Machine-learning estimates, not calculations

## β-Ga2O3 (space group C2/m, No. 12), Fe_Ga–Na_Ga complex
estimated DFT-HSE06 results
binding energy of the complex (> 0 is attractive) for Fermi energy at the conduction band edge: -0.31 eV

## monoclinic HfO2, Nb_Hf–Zr_Hf complex
ML-estimated DFT-HSE06 results
binding energy of the complex (> 0 is attractive) for neutral pair from neutral constituents: 0 eV

## 4H-SiC (space group P6_3mc, No. 186), Al_Si–Al_Si complex
ML-DFT-HSE06 results
binding energy of the complex (> 0 is attractive) for neutral pair from neutral constituents: 0.23 eV

## zincblende ZnS (space group F-43m, No. 216), interstitial antimony diffusion, -1 charge state
estimated DFT-HSE06 results
migration barrier: 0.77 eV

## c-BAs, Zr_B–O_i complex
ML-predicted DFT-HSE06 results
binding energy of the complex (> 0 is attractive) for neutral pair from neutral constituents: 0.46 eV

## ZnTe, interstitial germanium diffusion, +2 charge state
ML-predicted DFT-r2SCAN results
migration barrier: 0.86 eV

## wurtzite AlN (space group P63mc), Ni on Al's site next to Si on N's site
ML-estimated DFT-HSE06 results
binding energy of the complex (> 0 is attractive) for Ni_Al (q = -1) + Si_N (q = 0) -> (Ni_Al–Si_N) (q = -1): 1.16 eV

## tungstenite (WS2) (space group P6_3/mmc, No. 194), Se_S–Sn_W complex
estimated DFT-HSE06 results
remark: shallow levels aren't counted
acceptor level (0/-) above E_v: 0.21 eV

## alpha-quartz SiO2 (space group P3_221, No. 154), Sc_Si–Sc_Si complex
estimated DFT-HSE06 results
remark: shallow levels aren't counted
acceptor level (0/-) above E_v: 1.69 eV

## CdTe, Ag_Cd–Cd_Te complex
ML-predicted DFT-HSE06 results
binding energy of the complex (> 0 is attractive) for Fermi energy at the valence band edge: 0.84 eV

## theta-Al2O3, N_O–S_O complex
ML-estimated DFT-HSE06 results
binding energy of the complex (> 0 is attractive) for neutral pair from neutral constituents: 0.29 eV

## anatase TiO2 (space group I41/amd), Si on Ti's site next to a vacancy of Ti
ML-predicted DFT-HSE06 results
binding energy of the complex (> 0 is attractive) for Si_Ti (q = +1) + v_Ti (q = 0) -> (Si_Ti–v_Ti) (q = +1): 0.74 eV